Machine-learning estimates, not calculations

## Al(111) on Si-ended Ti3SiC2(0001) (312 MAX structure)
ML-r2SCAN+rVV10 results
remark: this method has passed no lab check, and failed one on pairs that react
W_sep: 2.3 J/m^2

## Fm-3m TiC(100) on Pbam Ti9Se2(010)
ML-r2SCAN+rVV10 results
W_sep: 2.5 J/m^2

## Rb2PtS2 (001)/Sb2Te3 (0001)
ML-r2SCAN+rVV10 results
W_sep: 0.3 J/m^2

## Ta4N5 (001)/TiAlN2 (001) [rock salt (100)]
ML-r2SCAN+rVV10 results
W_sep: 2.5 J/m^2

## Fm-3m Pt(100) on I4/mmm Ba2ZnN2(001)
ML-r2SCAN+rVV10 results
remark: this method failed a lab check: work of separation
W_sep: 1.7 J/m^2

## Cmcm ScGe2(021) on F-43m ZnSe(110)
ML-r2SCAN+rVV10 results
remark: this method failed a lab check: work of separation
W_sep: 1 J/m^2

## NiSi2 (111)/WS2 (0001)
ML-r2SCAN+rVV10 results
remark: this method failed a lab check: work of separation
W_sep: 0.3 J/m^2

## Fm-3m KF(100) on Pnnm RuAs2(010)
ML-r2SCAN+rVV10 results
W_sep: 0.2 J/m^2

## Cmcm YGe3(010) on P63/mmc AuSn(10-10)
ML-r2SCAN+rVV10 results
W_sep: 1.8 J/m^2

## GaGeTe (0001)/Cs2O (0001)
ML-r2SCAN+rVV10 results
W_sep: 0.3 J/m^2

## Zr5Te6 (11-20)/TbZn (110)
ML-r2SCAN+rVV10 results
W_sep: 1.8 J/m^2

## WTe2 (001)/MoB2 (01-12)
ML-r2SCAN+rVV10 results
W_sep: 1.2 J/m^2

## Sn (101)/BaMoO4 (101)
ML-r2SCAN+rVV10 results
remark: this method failed a lab check: work of separation
W_sep: 0.4 J/m^2

## PdGe (011)/PtGe (011)
ML-r2SCAN+rVV10 results
W_sep: 2.5 J/m^2

## ZnPtF6 (01-12)/BaBr2 (001)
ML-r2SCAN+rVV10 results
W_sep: 0.4 J/m^2

## Pd(111) on HfC(110) (rock salt structure)
ML-r2SCAN+rVV10 results
remark: this method has passed no lab check, and failed one on pairs that react
W_sep: 4.6 J/m^2

## SrS (100)/CdSnAs2 (100)
ML-r2SCAN+rVV10 results
W_sep: 0.3 J/m^2

## NdPt2 (110)/SrRuO3 (100)
ML-r2SCAN+rVV10 results
W_sep: 3.7 J/m^2

## Sc3InN (111)/PtSe2 (0001)
ML-r2SCAN+rVV10 results
W_sep: 2.1 J/m^2

## YP (100)/Fe (111)
ML-r2SCAN+rVV10 results
W_sep: 2.2 J/m^2

## Ta3Al2C (100)/Nb3Te4 (10-10)
ML-r2SCAN+rVV10 results
W_sep: 2.2 J/m^2

## Nb3Pt (100)/Ti3AlC (100)
ML-r2SCAN+rVV10 results
W_sep: 4.1 J/m^2

## NdCuS2 (001)/hexagonal CdSe (10-10)
ML-r2SCAN+rVV10 results
W_sep: 0.6 J/m^2

## Pt2Ge (11-21)/RuP2 (010)
ML-r2SCAN+rVV10 results
remark: this method failed a lab check: work of separation
W_sep: 2.8 J/m^2